ML estimates (not calculations):

[ML-r2SCAN] a-SiO2/a-HfO2 interface with La–Lu oxide interlayer (cation ratio 75:25) (remark: a learned potential made the glass; this method failed a lab check; the HfO2 is largely crystalline): ΔVth = -0.544 V
[ML-r2SCAN+rVV10] amorphous Hf91Ge9 oxide (remark: a learned potential made the glass): modulus of elasticity in tension = 144 GPa
[ML-r2SCAN] melt-quenched amorphous 49.7TiO2·18.3Al2O3·32HfO2 (remark: a learned potential made the glass): static dielectric constant ε0 = 18.8
[ML-RPBE] PtBe (110) surface [#221]: adsorption energy of CH3 calculated with the RPBE functional = 0.79 eV